Surrogate-model predictions

[ML-HSE06] low quartz (silica), potassium–beryllium defect pair (Kᵢ–Be_Si) (remark: shallow levels aren't counted): ε(0/-) − E_v = 2.08 eV
[ML-estimated HSE06] monoclinic hafnia, iodine–calcium defect pair (IO–CaHf) (remark: shallow levels aren't counted): E_c − ε(6+/5+) = 5.54 eV
[estimated HSE06] germanium-I, manganese–hydrogen defect pair (Mnᵢ–Hᵢ) (remark: shallow levels aren't counted): ε(+/0) − E_v = 0.28 eV
[surrogate HSE06] rock-salt magnesium oxide, magnesium–lanthanum defect pair (Mgᵢ–La_Mg): complex binding energy (> 0 is attractive) for (La_Mg–Mgᵢ)••• formed from La_Mg• + Mgᵢ•• = -0.91 eV
[surrogate HSE06] wurtzite zinc oxide in P6₃mc, vacancy–yttrium defect pair (VO–YZn): complex binding energy (> 0 is attractive) for (Y_Zn–V_O)• formed from Y_Zn• + V_O× = -0.09 eV
[ML-HSE06] HfSiO4 in I41/amd, Cu on Hf's site next to a vacancy of Si: complex binding energy (> 0 is attractive) for (Cu_Hf–V_Si)′ formed from Cu_Hf′ + V_Si× = 1.42 eV
[ML-estimated HSE06] theta-Al2O3 in C2/m, Sn on Al's site next to a vacancy of O (remark: shallow levels aren't counted): ε(-/2-) − E_v = 6.51 eV
[ML-HSE06] beta-gallium(III) oxide, copper–fluorine defect pair (Cuᵢ–F_O): complex binding energy (> 0 is attractive) for (F_O–Cuᵢ)× formed from F_O• + Cuᵢ′ = 0.92 eV
[ML-estimated HSE06] c-silicon, nitrogen–palladium defect pair (Nᵢ–Pd_Si): complex binding energy (> 0 is attractive) for neutral defects = 1.4 eV
[ML-r²SCAN] calcium fluoride in Fm3̄m, diffusion of the Cu_Ca-V_Ca complex, fluorite-type, q=-1: migration barrier = 1.94 eV
[surrogate HSE06] wurtzite GaN in P63mc, vacancy of Ga next to a vacancy of Ga (remark: shallow levels aren't counted): ε(2+/+) − E_v = 0.35 eV
[surrogate HSE06] cubic indium(III) oxide, nickel–fluorine defect pair (Niᵢ–F_O): complex binding energy (> 0 is attractive) for (F_O–Niᵢ)• formed from F_O• + Niᵢ× = 0.14 eV